Rough figures, taken from calculations and perturbed at random.

[approximate r2SCAN] The segregation energy (from the interior of Si0.5Ge0.5) for substitutional In on Ge or Si sites at the Si0.5Ge0.5/Si(111) interface (impurity sheet density 0.65×10¹⁴ cm⁻²) (remark: the alloy is an ordered stand-in) is 0.04 eV.
For β-Al1.5Ga0.5O3/β-AlGaO3 on β-AlGaO3(−201), the approximate dielectric-dependent hybrid with spin–orbit coupling electron barrier from the first layer into the second is about -0.27 eV.
The short answer is that the approximate r2SCAN migration barrier (along [0 1 0]) for Nb migration by the vacancy mechanism in NiSi (Pnma, orthorhombic, on Ni's site, paired with a vacancy of Ni) is 1.9 eV.
For Si on Y's site next to interstitial H in cubic Y2O3 (Ia-3), the approximate HSE06 binding energy (positive if they attract) (between neutral defects) is about 3.6 eV.
As for Al_{Hf}–C_{O} in HfZrO4 (Pc, atomically ordered alloy), the binding energy (positive if they attract) (between neutral defects) with approximate HSE06 comes out at about 3.6 eV.
In approximate HSE06, the transition level below conduction band (-1/-2) associated with Ga_{Si}–Ga_{Si} in zinc-blende SiGe (atomically ordered alloy) is about 0.7 eV.
In this work, the segregation energy at the deepest site for Be in Al at 700 K at the approximate r2SCAN level is -0.76 eV.
